Surrogate-model predictions

surrogate hybrid DFT (HSE06) predicts that migration of the N interstitial in yttrium fluoride YF3 (space group Pnma) (orthorhombic, q=-1) has a migration barrier of 0.91 eV.
ML-DFT (r2SCAN) gives migration of the Te interstitial in molybdenum sulfide MoS2 (space group P63/mmc) (bulk 2H, q=+2) a migration barrier of 1.13 eV.
ML-DFT (r2SCAN) predicts that migration of the Zn interstitial in zirconium oxide ZrO2 (space group P42/nmc) (tetragonal, q=+2) has a migration barrier of 1.73 eV.
ML-predicted hybrid DFT (HSE06) gives migration of the Br interstitial in lithium tantalum oxide LiTaO3 (space group R3c) (rhombohedral, q=-1) a migration barrier of 1.02 eV.
ML-estimated DFT (r2SCAN) gives vanadium migration by the interstitial mechanism in AlAs (space group F-43m) (zinc-blende, charge +2) a migration barrier of 1.69 eV.
surrogate hybrid DFT (HSE06) gives Ge migration by the interstitial mechanism in Y3Al5O12 (space group Ia-3d) (garnet, charge 0) a migration barrier of 0.53 eV.
surrogate DFT (r2SCAN) gives vacancy-mediated Sr diffusion on the Al sublattice in aluminum oxide Al2O3 (space group R-3c) (corundum, q=-4) a migration barrier of 2.69 eV.
ML-estimated hybrid DFT (HSE06) gives In migration by the interstitial mechanism in Si3N4 (space group P63/m) (β-phase, charge +3) a migration barrier of 0.19 eV.
ML-DFT (r2SCAN) gives Au migration by the vacancy mechanism in SiC (space group F-43m) (3C, on Si's site, paired with a vacancy of Si, charge +1) a migration barrier of 4.38 eV.
surrogate DFT (r2SCAN) gives migration of the He interstitial in cobalt silicide CoSi2 (space group Fm-3m) (fluorite-type) a migration barrier of 0.36 eV.
estimated DFT (r2SCAN) predicts that Zn migration by the vacancy mechanism in NiSi (space group Pnma) (orthorhombic, on Si's site, paired with a vacancy of Si) has a migration barrier of 1.78 eV.
ML-DFT (r2SCAN) predicts that vacancy-mediated Ni diffusion on the Ga sublattice in gallium arsenide GaAs (q=0) has a migration barrier of 2.21 eV.
ML-DFT (r2SCAN) predicts that migration of the Au interstitial in Ge (q=+1) has a migration barrier of 0.18 eV.
ML-predicted DFT (r2SCAN) gives migration of the Co interstitial in indium oxide In2O3 (space group Ia-3) (bixbyite, q=+1) a migration barrier of 0.85 eV.
ML-DFT (r2SCAN) gives migration of the Cr interstitial in indium phosphide InP (q=0) a migration barrier of 0.78 eV.
surrogate hybrid DFT (HSE06) predicts that vacancy-mediated Te diffusion on the N sublattice in gallium nitride GaN (q=+2) has a migration barrier of 4.34 eV.
ML-hybrid DFT (HSE06) gives migration of the Hf interstitial in calcium fluoride CaF2 (space group Fm-3m) (fluorite-type, q=+2) a migration barrier of 2.17 eV.
surrogate DFT (r2SCAN) predicts that migration of the Co interstitial in copper oxide Cu2O (space group Pn-3m) (cuprite, q=+3) has a migration barrier of 0.69 eV.
estimated DFT (r2SCAN) predicts that migration of the Pd interstitial in beryllium oxide BeO (space group P63mc) (wurtzite, q=0) has a migration barrier of 0.57 eV.
surrogate DFT (r2SCAN) predicts that migration of the Mo interstitial in tungsten sulfide WS2 (space group P63/mmc) (bulk 2H, q=+3) has a migration barrier of 1.38 eV.
ML-predicted DFT (r2SCAN) gives F migration by the interstitial mechanism in Sc2O3 (space group Ia-3) (bixbyite, charge -1) a migration barrier of 1.57 eV.
ML-estimated DFT (r2SCAN) predicts that W migration by the interstitial mechanism in YOF (space group R-3m) (rhombohedral, charge +6) has a migration barrier of 2.79 eV.
estimated hybrid DFT (HSE06) predicts that Zr migration by the vacancy mechanism in ZnS (space group F-43m) (zinc-blende, on Zn's site, paired with a vacancy of Zn, charge -2) has a migration barrier of 1.66 eV.
surrogate DFT (r2SCAN) predicts that Cd migration by the vacancy mechanism in GeO2 (space group P42/mnm) (rutile, on Ge's site, paired with a vacancy of Ge, charge -6) has a migration barrier of 2.42 eV.
surrogate DFT (r2SCAN) gives Bi migration by the interstitial mechanism in TiO2 (space group I41/amd) (anatase, charge +5) a migration barrier of 2.02 eV.
ML-DFT (r2SCAN) predicts that migration of the Ar interstitial in cadmium telluride CdTe (q=0) has a migration barrier of 0.74 eV.
ML-estimated DFT (r2SCAN) predicts that vacancy-mediated Cu diffusion on the Ga sublattice in gallium antimonide GaSb (q=0) has a migration barrier of 1.31 eV.
ML-predicted DFT (r2SCAN) gives migration of the Ag interstitial in hafnium oxide HfO2 (space group P21/c) (monoclinic, q=0) a migration barrier of 2.07 eV.
ML-predicted DFT (r2SCAN) gives vacancy-mediated Br diffusion on the O sublattice in gallium oxide Ga2O3 (space group C2/m) (β-phase, q=+3) a migration barrier of 2.17 eV.
estimated DFT (r2SCAN) predicts that migration of the Ru interstitial in BN (space group P63/mmc) (hexagonal, q=+1) has a migration barrier of 0.56 eV.
ML-estimated hybrid DFT (HSE06) gives migration of the C interstitial in ZrSiO4 (space group I41/amd) (zircon-type, q=0) a migration barrier of 1.8 eV.
surrogate DFT (r2SCAN) predicts that migration of the Hf interstitial in C (space group Fd-3m) (diamond-cubic, q=+4) has a migration barrier of 2.71 eV.